Machine-learning estimates (not first-principles results):

When cubic Ba2Zr2Sc2Cu3Ag (F-43m, No. 216) is calculated with ML-r2SCAN meta-GGA, the unscreened plasma frequency is 2.32 eV.

We ran ML-HSE06 hybrid DFT on BaTe2ZnAl (I-4m2) and found that its predicted electronic band gap is 0.00 eV.

We ran ML-r²SCAN+rVV10 with HSE06 band edges on monolayer Bi2Te3 on Ru(0001) (remark: this method failed a lab check) and found that its n-SBH is -0.72 eV.

When triclinic W3MnO7 (P-1, No. 2) is calculated with ML-r2SCAN meta-GGA, the predicted electronic band gap is 0.26 eV.